Estimated by a model fitted to DFT

formula, symmetry, system, theory, migration barrier [eV]
CdTe, F-43m, "Ta migration by the interstitial mechanism, zinc-blende, charge 0", ML-DFT-r2SCAN, 1.1
monoclinic ZrO2, -, "diffusion of Zr-site B via Zr vacancies, net charge -5", ML-estimated DFT-r2SCAN, 2.33
rhombohedral LiTaO3, -, "diffusion of interstitial Pd, doubly positive", estimated DFT-r2SCAN, 1.82
bixbyite Y2O3, -, "diffusion of O-site Se via O vacancies, net charge 0", estimated DFT-r2SCAN, 2.89
YOF, R-3m, "Sn migration by the interstitial mechanism, rhombohedral, charge 0", ML-DFT-r2SCAN, 1.49
corundum Al2O3, -, "diffusion of interstitial Mn, net charge +4", surrogate DFT-r2SCAN, 3.62
C, Fd-3m, "Mo migration by the vacancy mechanism, diamond-cubic, on C's site, paired with a vacancy of C, charge +1", ML-DFT-r2SCAN, 8.91
orthorhombic Si2N2O, -, "diffusion of interstitial B, singly positive", surrogate DFT-r2SCAN, 1.6